Machine-learned estimates follow: all values approximate what the named method would give, and none is a calculation or measurement. Some random noise has been added.

Applied to Hf at an interstitial site at the Si(001) face beneath a layer of amorphous ScTaO4 (remark: an idealized interface; a learned potential made the glass), ML-estimated r2SCAN gives the interfacial segregation energy (energy at the preferred interface site, taking the semiconductor interior as zero) as -3.1 eV.
This section concerns one C atom in an interstitial position at the Rh/Ge(110) interface (remark: an idealized interface), whose solute segregation energy (energy with the dopant at its preferred interface site less that with it in the semiconductor) in ML-estimated r2SCAN is about -2.20 eV.
With ML-estimated HSE06, the neutral-state binding energy for AlN with the Li_i defect sitting right next to the Ti_i defect is 0.7 eV.
For reference, the ML-estimated HSE06 neutral-state binding energy for Te on the O sublattice directly beside N at an interstitial site in BeO is 1.7 eV.
As for Ru at an interstitial site at an interface site in the Lu3Si5 (AlB2 type with ordered vacancies)/Ge(111) stack (remark: an idealized interface), the segregation energy per atom (most stable interface position minus a position inside the semiconductor) with ML-estimated r2SCAN comes out at -3.08 eV.
For the nearest-neighbour pair of an extra Hf atom between lattice sites and an interstitial Pt atom in Cu2O (Pn-3m), we find the ML-estimated HSE06 defect binding energy (pair and separate parts all uncharged, positive means bound) to be about 2.2 eV.
The ML-estimated r2SCAN data give the dopant segregation energy for the YPt2/Si(001) interface with an interstitial Mo atom (remark: an idealized interface) as -2.14 eV.
The entry for bulk 2H-MoS2 with one Ru atom in place of a host Mo atom sitting right next to Mn at an interstitial site records the ML-estimated HSE06 neutral-state binding energy as about 1.6 eV.
For one S atom in place of a host Si atom at the interface between Pt2Si and Si(110) (remark: an idealized interface), the ML-estimated r2SCAN segregation energy per atom (most stable interface position minus a position inside the semiconductor) is about -1.83 eV.
Applied to a layer of Ni(001) on a substrate of lithium niobate-type LiTaO3(11-20) with O at a coverage of 0.43 ML sandwiched between them (remark: not checked against measurements), ML-estimated r2SCAN gives the interfacial work of separation as about 1.0 J/m2.
The relaxed separation work that ML-estimated r2SCAN assigns to Tl(0001)/B-ended CuAl2-type W2B(001) with a sheet density of 1.4e15 Mn atoms per cm² between film and substrate (remark: not checked against measurements) is 1.9 J/m2.
With exchange and correlation described by ML-estimated r2SCAN, the interface segregation energy (lowest-energy interface site minus semiconductor bulk site) for the Ta interstitial at the NbGa3/SiGe(001) interface (remark: an idealized interface) is -2.56 eV.
This section concerns the Co(0001)/Ti-ended PbTiO3(100) (tetragonal perovskite structure) interface with an amount of O equivalent to 0.08 ML (remark: this method failed a lab check: a work of adhesion's change between two substrates), whose relaxed film-substrate work of separation in ML-estimated r2SCAN+rVV10 is 1.5 J/m2.
The table lists the ML-estimated r2SCAN best-site segregation energy for an interface between WB and Si(001) containing Al at an interstitial site (remark: an idealized interface) as -2.8 eV.
